Crystal  Symmetry  System  Theory  Remark  Result
orthorhombic magnesium molybdenum nitride Mg₃MoN₄  Pmn2₁, no. 31  -  an ML model of an optimally tuned hybrid with spin-orbit coupling  -  predicted band gap 4.76 eV
tetragonal scandium vanadium oxide ScVO₄  I4₁/amd, no. 141  hydrogen at an interstitial site (Hᵢ)  ML-HSE  further charges may be stable  donor level (0/+1) above Ev 3.09 eV